Estimates, from a fitted model

For each compound: ML-estimated energy gap [eV]; ML-estimated melting point [K]; ML-estimated mean atomic volume [Å³/atom]
Tl0.94In0.06S: 1.25, 800, 26.2
Si2Sn3Cl14: 4.26, 380, 28.5
MnNa2Se8Sn3: 1.49, 840, 27.6
K2PCuS4: 2.69, 920, 24.6
Sb5ISe7: 1.18, 860, 28.4
Mg0.99Cd0.01Se: 4.64, 1800, 20.6
Cu1.5Ag0.5CdGeSe4: 1.23, 1100, 23.6
Ge0.7Sn0.3Sb2Te4: 0.38, 800, 30.8
Na3ZnB4.97Al0.03O10: 3.23, 1100, 11.36
ZnNiCr2O8: 1.61, 1200, 12.11
Zn0.44Hg0.56Se: 0.72, 1200, 25.7
Ba8Ta3Mn4Ga3O24: 2.90, 2000, 13.80
B0.12Al1.88O3: 7.83, 2000, 10.34
ZnBiS2Br: 1.79, 970, 24.0
LaCu0.95Ca0.05SeO: 2.81, 1700, 18.13
SrMn6Ga5.4Al0.6Se16: 2.24, 1300, 24.7